compound & method & remark & result \\
\hline
NaTa0.25Nb0.75O3/BaHf0.75Sn0.25O3 on K0.5Ag0.5TaO3(001) & an ML model of a dielectric-dependent hybrid + spin-orbit coupling & this method failed a lab check & barrier height for holes going from NaTa₀.₂₅Nb₀.₇₅O₃ to BaHf₀.₇₅Sn₀.₂₅O₃ 0.39 eV \\
NaTa0.5Sb0.5O3/NaTaO3 on SrZr0.25Ti0.75O3(001) & an ML model of a dielectric-dependent hybrid + spin-orbit coupling & this method failed a lab check & barrier height for holes going from NaTa₀.₅Sb₀.₅O₃ to NaTaO₃ -0.30 eV \\
NaNbO3/SrZrO3 on SrTiO3(001) & an ML model of a dielectric-dependent hybrid + spin-orbit coupling & this method failed a lab check & barrier height for holes going from NaNbO₃ to SrZrO₃ 0.33 eV \\
BaGe₀.₅Ti₀.₅O₃–SrTiO₃ heterointerface on KTaO₃(001) & an ML model of a dielectric-dependent hybrid + spin-orbit coupling & this method failed a lab check & barrier height for holes going from BaTi₀.₅Ge₀.₅O₃ to SrTiO₃ -0.15 eV \\
SrSnO3/Ba0.5Pb0.5SnO3 on CaHfO3(001) & an ML model of a dielectric-dependent hybrid + spin-orbit coupling & this method failed a lab check & barrier height for holes going from SrSnO₃ to Ba₀.₅Pb₀.₅SnO₃ -0.78 eV \\
β-Al₀.₇₅In₀.₅Ga₀.₇₅O₃–β-Ga₀.₅Al₁.₅O₃ heterointerface on β-Al₀.₅In₀.₅GaO₃(001) & an ML model of a dielectric-dependent hybrid + spin-orbit coupling & this method failed a lab check & barrier height for holes going from β-Al₀.₇₅In₀.₅Ga₀.₇₅O₃ to β-Al₁.₅Ga₀.₅O₃ 0.32 eV \\
β-Al0.75In0.5Ga0.75O3/β-Ga2O3 on β-In0.5Ga1.5O3(010) & an ML model of a dielectric-dependent hybrid + spin-orbit coupling & this method failed a lab check & barrier height for holes going from β-Al₀.₇₅In₀.₅Ga₀.₇₅O₃ to β-Ga₂O₃ -0.04 eV \\
β-Al1.25In0.25Ga0.5O3/β-Al0.25In0.5Ga1.25O3 on β-Al0.75Ga1.25O3(−201) & an ML model of a dielectric-dependent hybrid + spin-orbit coupling & this method failed a lab check & barrier height for holes going from β-Al₁.₂₅In₀.₂₅Ga₀.₅O₃ to β-Al₀.₂₅In₀.₅Ga₁.₂₅O₃ -0.52 eV \\
β-Ga₁.₇₅In₀.₂₅O₃–β-Ga₁.₅In₀.₅O₃ heterointerface on β-AlGaO₃(010) & an ML model of a dielectric-dependent hybrid + spin-orbit coupling & this method failed a lab check & barrier height for holes going from β-In₀.₂₅Ga₁.₇₅O₃ to β-In₀.₅Ga₁.₅O₃ -0.08 eV \\
β-Ga₁.₅Al₀.₅O₃–β-Al₀.₅In₀.₂₅Ga₁.₂₅O₃ heterointerface on β-Al₀.₅Ga₁.₅O₃(−201) & an ML model of a dielectric-dependent hybrid + spin-orbit coupling & this method failed a lab check & barrier height for holes going from β-Al₀.₅Ga₁.₅O₃ to β-Al₀.₅In₀.₂₅Ga₁.₂₅O₃ -0.21 eV \\
Ba0.5Sr0.5Zr0.25Ti0.75O3/SrTi0.75Ge0.25O3 on SrHf0.25Ti0.75O3(001) & an ML model of a dielectric-dependent hybrid + spin-orbit coupling & this method failed a lab check & barrier height for holes going from Ba₀.₅Sr₀.₅Zr₀.₂₅Ti₀.₇₅O₃ to SrTi₀.₇₅Ge₀.₂₅O₃ -0.15 eV \\
β-AlGaO₃–β-In₀.₅Al₁.₅O₃ heterointerface on β-Al₁.₅In₀.₅O₃(−201) & an ML model of a dielectric-dependent hybrid + spin-orbit coupling & this method failed a lab check & barrier height for holes going from β-AlGaO₃ to β-Al₁.₅In₀.₅O₃ -0.11 eV \\
β-Al₁.₅In₀.₂₅Ga₀.₂₅O₃–β-Al₀.₂₅In₀.₅Ga₁.₂₅O₃ heterointerface on β-Al₀.₅In₀.₅GaO₃(010) & an ML model of a dielectric-dependent hybrid + spin-orbit coupling & this method failed a lab check & barrier height for holes going from β-Al₁.₅In₀.₂₅Ga₀.₂₅O₃ to β-Al₀.₂₅In₀.₅Ga₁.₂₅O₃ -0.30 eV \\
BiLu₀.₅Al₀.₅O₃–LaScO₃ heterointerface on KNbO₃(001) & an ML model of a dielectric-dependent hybrid + spin-orbit coupling & this method failed a lab check & barrier height for holes going from BiAl₀.₅Lu₀.₅O₃ to LaScO₃ 0.55 eV \\
β-Al₀.₇₅In₀.₅Ga₀.₇₅O₃–β-In₀.₂₅Al₀.₇₅GaO₃ heterointerface on β-Al₀.₅Ga₁.₅O₃(010) & an ML model of a dielectric-dependent hybrid + spin-orbit coupling & this method failed a lab check & barrier height for holes going from β-Al₀.₇₅In₀.₅Ga₀.₇₅O₃ to β-Al₀.₇₅In₀.₂₅GaO₃ 0.05 eV \\
KNbO₃–Ca₀.₅Pb₀.₅Hf₀.₂₅Ge₀.₇₅O₃ heterointerface on SrTiO₃(001) & an ML model of a dielectric-dependent hybrid + spin-orbit coupling & this method failed a lab check & barrier height for holes going from KNbO₃ to Ca₀.₅Pb₀.₅Hf₀.₂₅Ge₀.₇₅O₃ -1.12 eV \\
β-In₀.₂₅Al₀.₇₅GaO₃–β-Al₁.₂₅In₀.₂₅Ga₀.₅O₃ heterointerface on β-Al₀.₅In₀.₂₅Ga₁.₂₅O₃(010) & an ML model of a dielectric-dependent hybrid + spin-orbit coupling & this method failed a lab check & barrier height for holes going from β-Al₀.₇₅In₀.₂₅GaO₃ to β-Al₁.₂₅In₀.₂₅Ga₀.₅O₃ 0.16 eV \\
BiIn₀.₅Sc₀.₅O₃–CaTi₀.₅Zr₀.₅O₃ heterointerface on SrTiO₃(001) & an ML model of a dielectric-dependent hybrid + spin-orbit coupling & this method failed a lab check & barrier height for holes going from BiSc₀.₅In₀.₅O₃ to CaZr₀.₅Ti₀.₅O₃ 1.22 eV \\
SrTi₀.₇₅Sn₀.₂₅O₃–CaSnO₃ heterointerface on SrZr₀.₇₅Hf₀.₂₅O₃(001) & an ML model of a dielectric-dependent hybrid + spin-orbit coupling & this method failed a lab check & barrier height for holes going from SrSn₀.₂₅Ti₀.₇₅O₃ to CaSnO₃ 0.85 eV \\
PbSn₀.₂₅Zr₀.₇₅O₃–BaTi₀.₇₅Sn₀.₂₅O₃ heterointerface on GdScO₃(001) & an ML model of a dielectric-dependent hybrid + spin-orbit coupling & this method failed a lab check & barrier height for holes going from PbZr₀.₇₅Sn₀.₂₅O₃ to BaSn₀.₂₅Ti₀.₇₅O₃ 0.83 eV \\
Ca₀.₅Sr₀.₅SnO₃–BiSc₀.₇₅Al₀.₂₅O₃ heterointerface on LSAT(001) & an ML model of a dielectric-dependent hybrid + spin-orbit coupling & this method failed a lab check & barrier height for holes going from Sr₀.₅Ca₀.₅SnO₃ to BiAl₀.₂₅Sc₀.₇₅O₃ -1.76 eV \\
Sr0.5Pb0.5Zr0.75Ti0.25O3/BaZr0.5Sn0.5O3 on LaLuO3(001) & an ML model of a dielectric-dependent hybrid + spin-orbit coupling & this method failed a lab check & barrier height for holes going from Sr₀.₅Pb₀.₅Zr₀.₇₅Ti₀.₂₅O₃ to BaZr₀.₅Sn₀.₅O₃ 1.15 eV \\
BaTiO₃–Bi₀.₅Y₀.₅ScO₃ heterointerface on KTaO₃(001) & an ML model of a dielectric-dependent hybrid + spin-orbit coupling & this method failed a lab check & barrier height for holes going from BaTiO₃ to Y₀.₅Bi₀.₅ScO₃ -0.71 eV \\
SrHf0.75Ti0.25O3/Ba0.5Sr0.5ZrO3 on NdScO3(001) & an ML model of a dielectric-dependent hybrid + spin-orbit coupling & this method failed a lab check & barrier height for holes going from SrHf₀.₇₅Ti₀.₂₅O₃ to Ba₀.₅Sr₀.₅ZrO₃ 0.19 eV \\